# Predictions of a model fitted to DFT

## ZrTaPd2 (Amm2)
ML-r2SCAN results
least unscreened plasma energy over polarisations: 3.05 eV

## monoclinic Sc<sub>6</sub>Fe<sub>14</sub>Co<sub>4</sub>Ag<sub>8</sub>Ir (C2, monoclinic)
ML-r2SCAN results
least unscreened plasma energy over polarisations: 2.97 eV

## tetragonal Ac<sub>4</sub>Sc<sub>3</sub>Al<sub>32</sub>Zn<sub>9</sub> (P4<sub>2</sub>/mnm, tetragonal)
ML-r2SCAN results
least unscreened plasma energy over polarisations: 2.64 eV

## Pd2HfSb (P63/mmc)
ML-r2SCAN results
least unscreened plasma energy over polarisations: 2.40 eV

## tetragonal Ta<sub>4</sub>Co<sub>5</sub>Cu (P4/mmm, tetragonal)
ML-r2SCAN results
least unscreened plasma energy over polarisations: 1.71 eV

## HoAu (Pnma)
ML-r2SCAN results
least unscreened plasma energy over polarisations: 3.12 eV

## tetragonal NbInCo<sub>8</sub>Pd<sub>2</sub>Au<sub>2</sub> (I-4m2, tetragonal)
ML-r2SCAN results
least unscreened plasma energy over polarisations: 3.15 eV

## tetragonal PdAgO (P4/nmm, tetragonal)
ML-r2SCAN results
least unscreened plasma energy over polarisations: 1.97 eV

## hexagonal Mg<sub>6</sub>Ag<sub>2</sub>Pd<sub>24</sub>Au (P6<sub>3</sub>/mmc, hexagonal)
ML-r2SCAN results
least unscreened plasma energy over polarisations: 3.70 eV

## monoclinic Cu<sub>2</sub>RhSe<sub>4</sub> (P2/m, monoclinic)
ML-r2SCAN results
least unscreened plasma energy over polarisations: 2.14 eV

## CaY8Ni7Pd7Ru16Rh (P-62m)
ML-r2SCAN results
least unscreened plasma energy over polarisations: 1.73 eV

## Y5Al6Zn2B2 (Cmc21)
ML-r2SCAN results
least unscreened plasma energy over polarisations: 1.91 eV

## Y2CuAgSi4 (Amm2)
ML-r2SCAN results
least unscreened plasma energy over polarisations: 2.54 eV

## Pt8Ge (I4/mmm)
ML-r2SCAN results
least unscreened plasma energy over polarisations: 5.50 eV

## LaBi2Ge (P4/mmm)
ML-r2SCAN results
least unscreened plasma energy over polarisations: 6.45 eV

## hexagonal Ni<sub>3</sub>Zn<sub>4</sub> (P6<sub>3</sub>/m, hexagonal)
ML-r2SCAN results
least unscreened plasma energy over polarisations: 4.39 eV

## orthorhombic V<sub>9</sub>Ni<sub>5</sub>Ir<sub>6</sub>Pd (Cmmm, orthorhombic)
ML-r2SCAN results
least unscreened plasma energy over polarisations: 2.71 eV

## monoclinic Sc<sub>2</sub>Hf<sub>2</sub>C<sub>3</sub> (C2/m, monoclinic)
ML-r2SCAN results
least unscreened plasma energy over polarisations: 1.88 eV

## rhombohedral BaCeZr<sub>3</sub>F<sub>8</sub> (R-3m, rhombohedral)
ML-r²SCAN+rVV10 results
least unscreened plasma energy over polarisations: 0.15 eV

## rhombohedral FePd<sub>6</sub>Au<sub>5</sub> (R-3, rhombohedral)
ML-r2SCAN results
least unscreened plasma energy over polarisations: 4.61 eV

## tetragonal Ca<sub>2</sub>LaY<sub>2</sub>ScRh<sub>3</sub> (P4/m, tetragonal)
ML-r2SCAN results
least unscreened plasma energy over polarisations: 2.18 eV

## tetragonal LiMn<sub>4</sub>Be<sub>6</sub>In<sub>2</sub>Rh<sub>6</sub> (P4/nmm, tetragonal)
ML-r2SCAN results
least unscreened plasma energy over polarisations: 2.15 eV

## SrPdCu2 (R3m)
ML-r2SCAN results
least unscreened plasma energy over polarisations: 3.73 eV

## Ti2PdHg (P4/nmm)
ML-r2SCAN results
least unscreened plasma energy over polarisations: 2.85 eV

## tetragonal Tm<sub>2</sub>Ag<sub>2</sub>Sn (P4<sub>2</sub>/mnm, tetragonal)
ML-r2SCAN results
least unscreened plasma energy over polarisations: 2.35 eV

## hexagonal Ag<sub>14</sub>PtSb (P-6m2, hexagonal)
ML-r2SCAN results
least unscreened plasma energy over polarisations: 4.94 eV

## orthorhombic SrIrGa<sub>4</sub> (Cmcm, orthorhombic)
ML-r2SCAN results
least unscreened plasma energy over polarisations: 3.53 eV

## Ba2NiAs2 (C2/m)
ML-r²SCAN+rVV10 results
least unscreened plasma energy over polarisations: 0.79 eV

## orthorhombic Y<sub>2</sub>Al<sub>3</sub>Zn<sub>12</sub>Ru (Pmmm, orthorhombic)
ML-r2SCAN results
least unscreened plasma energy over polarisations: 2.97 eV

## rhombohedral Sr<sub>3</sub>Rh<sub>2</sub>Bi (R-3c, rhombohedral)
ML-r2SCAN results
least unscreened plasma energy over polarisations: 1.61 eV

## orthorhombic Y<sub>6</sub>CuZn<sub>5</sub> (Immm, orthorhombic)
ML-r2SCAN results
least unscreened plasma energy over polarisations: 3.42 eV

## tetragonal Mg<sub>3</sub>Rh<sub>2</sub>Ag (P4/mmm, tetragonal)
ML-r2SCAN results
least unscreened plasma energy over polarisations: 4.96 eV